Surrogate-model predictions

At the ML-estimated HSE06 level, interstitial Cl next to interstitial Na in anatase TiO2 [I41/amd] (remark: shallow levels aren't counted) shows a (+/2+) level relative to the valence band maximum of 2.66 eV.

At the estimated HSE06 level, a nearest-neighbor F_C–Cu_C pair in 4H-SiC [P63mc] shows an Eb (positive = bound) for (Cu_C–F_C)^3+ formed from Cu_C^0 + F_C^3+ of 1.19 eV.

According to ML-HSE06, Na on Zn's site next to interstitial Cu in wurtzite ZnO [P63mc] (remark: shallow levels aren't counted) has a (0/+) level's depth below the conduction band minimum of 1.03 eV.

At the ML-predicted HSE06 level, B on Mg's site next to Be on Mg's site in MgO [Fm-3m] (remark: shallow levels aren't counted) shows a (+/2+) level relative to the valence band maximum of 0.35 eV.

According to ML-HSE06, a nearest-neighbor Co_i–Ti_Zr pair in monoclinic ZrO2 [P21/c] has an Eb (positive = bound) for Fermi level at the host's own trapped hole's level of 0.25 eV.

According to ML-predicted HSE06, a nearest-neighbor V_O–P_O pair in beta-Ga2O3 [C2/m] has an Eb (positive = bound) for (P_O–V_O)^- formed from P_O^- + V_O^0 of 0.41 eV.

According to surrogate HSE06, Ba on Zr's site next to Ta on Hf's site in HfZrO4 [Pc] (an ordered alloy) (remark: shallow levels aren't counted) has a (4−/3−) level relative to the valence band maximum of 5.35 eV.

At the surrogate HSE06 level, a nearest-neighbor Cd_Sn–Cd_Sn pair in cassiterite (SnO2) (remark: shallow levels aren't counted) shows a (4−/3−) level relative to the valence band maximum of 2.48 eV.

According to estimated HSE06, a nearest-neighbor V_Hf–Ag_Hf pair in o-HfO2 [Pca21] has an Eb (positive = bound) for Fermi level at the host's own trapped hole's level of 0.91 eV.

According to ML-HSE06, a nearest-neighbor Li_i–Cd_Y pair in cubic Y2O3 (remark: shallow levels aren't counted) has a (+/2+) level's depth below the conduction band minimum of 5.22 eV.

According to ML-estimated HSE06, W_i diffusion in bulk 2H-MoS2 (2+ charge state) has a migration barrier of 1.37 eV.

According to ML-estimated HSE06, a nearest-neighbor Ta_Si–O_N pair in beta-Si3N4 [P63/m] (remark: shallow levels aren't counted) has a (2−/0) level's depth below the conduction band minimum of 1.64 eV.

At the estimated HSE06 level, a nearest-neighbor Na_i–Li_i pair in diamond (C) (remark: shallow levels aren't counted) shows a (+/2+) level relative to the valence band maximum of 2.96 eV.

At the ML-predicted HSE06 level, Zr_i diffusion in Si (neutral charge state) shows a migration barrier of 2.19 eV.

At the ML-estimated HSE06 level, a nearest-neighbor Mg_B–Ge_B pair in hexagonal BN shows an Eb (positive = bound) for (Ge_B–Mg_B)^+ formed from Ge_B^+ + Mg_B^0 of 0.7 eV.

According to surrogate HSE06, a nearest-neighbor Ta_Ge–Ge_O pair in rutile GeO2 [P42/mnm] has an Eb (positive = bound) for n-type limit, EF = Ec of 1.22 eV.

At the surrogate HSE06 level, a nearest-neighbor Sn_In–Ga_P pair in InP (remark: shallow levels aren't counted) shows a (+/2+) level relative to the valence band maximum of 0.14 eV.

According to surrogate HSE06, Al on Ge's site next to Pt on Ge's site in diamond-cubic Ge [Fd-3m] has an Eb (positive = bound) for (Al_Ge–Pt_Ge)^0 formed from Al_Ge^- + Pt_Ge^+ of 0.6 eV.

According to estimated r2SCAN, Sb migration by the vacancy mechanism in CdTe [F-43m] (zinc-blende, on Cd's site, paired with a vacancy of Cd, charge +1) has a migration barrier of 1.71 eV.

At the ML-predicted HSE06 level, In migration by the interstitial mechanism in ZnTe [F-43m] (zinc-blende, charge +3) shows a migration barrier of 1.2 eV.

According to estimated HSE06, a nearest-neighbor V_Ga–Be_In pair in InGaZnO4 [P2/m] (chemically ordered alloy) (remark: shallow levels aren't counted) has a (4−/3−) level relative to the valence band maximum of 2.27 eV.

According to ML-estimated HSE06, a nearest-neighbor I_N–Ca_Ga pair in GaN has an Eb (positive = bound) for n-type limit, EF = Ec of 0.73 eV.

At the ML-HSE06 level, a nearest-neighbor P_N–Be_Al pair in AlN (remark: shallow levels aren't counted) shows a (−/0) level relative to the valence band maximum of 1.99 eV.

According to ML-HSE06, a nearest-neighbor Na_i–Hf_La pair in A-type La2O3 (remark: shallow levels aren't counted) has a (2−/−) level relative to the valence band maximum of 5.28 eV.

According to estimated HSE06, Si on As's site next to Te on As's site in zinc-blende GaAs [F-43m] has an Eb (positive = bound) for (Si_As–Te_As)^0 formed from Si_As^- + Te_As^+ of 0.28 eV.

According to ML-estimated HSE06, a nearest-neighbor Zn_W–Li_W pair in 2H-WS2 [P63/mmc] (remark: shallow levels aren't counted) has a (2−/−) level relative to the valence band maximum of 0.86 eV.

At the ML-predicted HSE06 level, a nearest-neighbor Cr_i–Mo_Si pair in sinoite (Si2N2O) shows an Eb (positive = bound) for (Mo_Si–Cr_i)^3+ formed from Mo_Si^2+ + Cr_i^+ of -1.09 eV.

At the ML-HSE06 level, F on O's site next to S on O's site in bixbyite In2O3 [Ia-3] (remark: shallow levels aren't counted) shows a (3+/5+) level's depth below the conduction band minimum of 2.07 eV.

According to ML-HSE06, a nearest-neighbor F_O–As_O pair in alpha-Al2O3 (remark: shallow levels aren't counted) has a (3+/4+) level relative to the valence band maximum of 1.13 eV.

According to surrogate r2SCAN, Sb migration by the vacancy mechanism in ZrN [Fm-3m] (rock-salt, on N's site, paired with a vacancy of N) has a migration barrier of 4.11 eV.

According to estimated r2SCAN, Fe_i diffusion in ZnSe (neutral charge state) has a migration barrier of 0.48 eV.